These calculated values have been blurred a little, so none is exact

At the approximate DFT-HSE06 level, Sn on Hf's site next to interstitial F in monoclinic HfO2 in P21/c (remark: Sn_Hf–F_i can rearrange into a lower defect) shows an ε(0/−1) − Ev of 1.36 eV.
At the approximate DFT-HSE06 level, the (P_Si–Y_Zr) defect complex in zircon (ZrSiO4) shows an ε(0/−2) − Ev of 6.07 eV.
At the approximate DFT-HSE06 level, the (C_N–Li_Al) defect complex in wurtzite AlN (remark: C_N–Li_Al(+2) has rearranged away from the named sites; C_N–Li_Al can rearrange into a lower defect) shows an ε(+2/−1) − Ev of 1.98 eV.
According to approximate DFT-HSE06, the (Ga_Si–Sn_Si) defect complex in diamond cubic Si has an ε(0/−1) − Ev of 0.05 eV.
At the approximate DFT-HSE06 level, the (P_Si–Vac_Si) defect complex in 4H-SiC (remark: P_Si–v_Si can rearrange into a lower defect) shows an ε(0/−1) − Ev of 1.07 eV.
According to approximate DFT-HSE06, the (C_Al–C_O) defect complex in alpha-Al2O3 in No. 167 (remark: a level of C_Al–C_O may be missing) has an ε(+3/0) − Ev of 3.17 eV.
According to approximate DFT-HSE06, O_i in ZnGaInO4 in No. 10 (ordered mixed crystal) has an ε(+1/0) − Ev of 0.47 eV.
At the approximate DFT-HSE06 level, the (C_Si–N_O) defect complex in low quartz (SiO2) (remark: the host may rearrange around C_Si–N_O(+1)) shows an ε(+1/0) − Ev of 2.15 eV.
According to approximate DFT-HSE06, the (Ta_Hf–Vac_Hf) defect complex in ordered Hf0.5Zr0.5O2 in No. 7 (ordered mixed crystal) has an ε(−1/−3) − Ev of 1.86 eV.
According to approximate DFT-HSE06, the (Ga_Zr–Y_Zr) defect complex in monoclinic ZrO2 (remark: the host may rearrange around Ga_Zr–Y_Zr(0)) has an ε(0/−2) − Ev of 0.98 eV.
According to approximate DFT-HSE06, Sn on Ga's site next to interstitial O in beta-Ga2O3 in C2/m (remark: Sn_Ga–O_i(+1) is lower with its parts further apart) has an ε(+2/+1) − Ev of 1.01 eV.
According to approximate DFT-HSE06, the (C_Ga–Mn_Ga) defect complex in wurtzite GaN in No. 186 has an ε(+2/+1) − Ev of 0.82 eV.
At the approximate DFT-HSE06 level, Hf on Al's site next to a vacancy of O in rhombohedral LaAlO3 in R-3c shows an ε(+1/0) − Ev of 4.59 eV.
According to approximate DFT-HSE06, B on Ge's site next to interstitial H in zinc-blende SiGe in F-43m (an ordered alloy) has an ε(0/−2) − Ev of 1.68 eV.
At the approximate DFT-HSE06 level, the (Ti_Mg–H_i) defect complex in rock-salt MgO shows an ε(+3/+2) − Ev of 2.25 eV.
According to approximate DFT-HSE06, the (N_O–H_i) defect complex in rutile GeO2 (remark: N_O–H_i(+4) may not be converged) has an ε(+4/+1) − Ev of -0.03 eV.
According to approximate DFT-HSE06, the (P_Si–Ti_Si) defect complex in β-Si3N4 in No. 176 has an ε(0/−2) − Ev of 4.1 eV.
At the approximate DFT-HSE06 level, the (Be_Ga–Vac_Ga) defect complex in zinc-blende GaAs in No. 216 (remark: Be_Ga–v_Ga can rearrange into a lower defect) shows an ε(−1/−2) − Ev of 0.04 eV.